{"formula": "Fm-3m PrN(100) on Pmc21 AlGaAs2(110) [wurtzite (10-10)]", "xc": "ML-r2SCAN+rVV10 with HSE06 band edges", "remark": "4f levels left out", "valence band step from AlGaAs2 to PrN [eV]": -0.31}
{"formula": "monoclinic Sr2B2O5(100) on top of tetragonal TlInSe2(110)", "xc": "ML-r2SCAN+rVV10 with HSE06 band edges", "valence band step from TlInSe2 to Sr2B2O5 [eV]": -2.31}